formula	theory	remark	work of separation [J/m²]
Pm-3m YB6(111) on Fd-3m Si(111), fit 2	ML-r2SCAN+rVV10	this method failed a lab check	2.09
B2 TiTc (100) deposited on cubic Cu3TaSe4 (100)	ML-r2SCAN+rVV10	this method failed a lab check	2.32